Compound & Method & Valence band offset Ev(ZnGeP2) − Ev(Cu2ZnGeS4) [eV] \\
\hline
film of ZnGeP2(110) (I-42d) on Cu2ZnGeS4(110) (I-42m), coincidence cell 2 & ML-r2SCAN+rVV10 with HSE06 band edges & 0.29 \\